ML-PBEsol predicts that Ce2YN3 (Immm) has a resistivity ρ at 300 K of 32 uOhm cm.
ML-r2SCAN gives orthorhombic AlFeGa2Mn4 (Immm) a resistivity ρ at 300 K of 45 uOhm cm.
ML-r2SCAN predicts that hexagonal Co24CsGe26 (P6/mmm) has a resistivity ρ at 300 K of 31 uOhm cm.
ML-r2SCAN gives trigonal Se5SnZr2 (P3m1) a resistivity ρ at 300 K of 118 uOhm cm.